Machine-learning estimates, not calculations

ZrO2 in P42/nmc, La_i [+3], tetragonal; ML-HSE06; migration enthalpy 2.5 eV